Surrogate-model predictions

ML-estimated HSE06 hybrid DFT run on sapphire (aluminum oxide), vacancy–Fe defect pair (V_O–Fe_Al) finished: E_b (Fe_Al[−2] + V_O[0] → (Fe_Al-V_O)[−2], positive = bound) = 1.64 eV
estimated HSE06 hybrid DFT run on monoclinic hafnia, N–Y defect pair (N_i–Y_Hf) finished: E_b (Y_Hf[−1] + N_i[0] → (Y_Hf-N_i)[−1], positive = bound) = 0.25 eV
surrogate HSE06 hybrid DFT run on tetragonal STO [#140], vacancy–W defect pair (V_O–W_Ti) finished: E_b (W_Ti[+1] + V_O[+2] → (W_Ti-V_O)[+3], positive = bound) = -0.05 eV
ML-HSE06 hybrid DFT run on wurtzite GaN [P63mc], Li on Ga's site next to interstitial Cl finished: E_b (Li_Ga[−2] + Cl_i[+1] → (Li_Ga-Cl_i)[−1], positive = bound) = 2.43 eV
ML-predicted HSE06 hybrid DFT run on cubic zinc sulphide, vacancy–Mn defect pair (V_S–Mn_Zn) finished: E_b (Mn_Zn[−1] + V_S[−1] → (Mn_Zn-V_S)[−2], positive = bound) = 0.73 eV
ML-HSE06 hybrid DFT run on β-gallium(III) oxide, O–Na defect pair (O_Ga–Na_Ga) finished: E_b (neutral defects, positive = bound) = 3.55 eV
estimated HSE06 hybrid DFT run on zinc-blende GaP [F-43m], interstitial H next to interstitial K finished: E_b (H_i[−1] + K_i[+1] → (H_i-K_i)[0], positive = bound) = 0.82 eV
ML-estimated HSE06 hybrid DFT run on cuprite copper(I) oxide, complex formed by a vanadium interstitial and a Be interstitial finished: E_b (neutral defects, positive = bound) = 0.83 eV
estimated HSE06 hybrid DFT run on 3C-silicon carbide [#216], In–C defect pair (In_Si–C_Si) finished: E_b (neutral defects, positive = bound) = 0.51 eV
ML-HSE06 hybrid DFT run on AlAs (aluminum arsenide), Zr–Cu defect pair (Zr_Al–Cu_Al) finished: E_b (Cu_Al[0] + Zr_Al[+1] → (Cu_Al-Zr_Al)[+1], positive = bound) = 0.18 eV
ML-HSE06 hybrid DFT run on cubic diamond (carbon), Zn–Ge defect pair (Zn_C–Ge_C) finished: E_b (Ge_C[0] + Zn_C[+1] → (Ge_C-Zn_C)[+1], positive = bound) = 1.49 eV
surrogate HSE06 hybrid DFT run on α-quartz SiO2 [P3221], interstitial Be next to interstitial F finished: E_b (Fermi level at the conduction band minimum, positive = bound) = 0.5 eV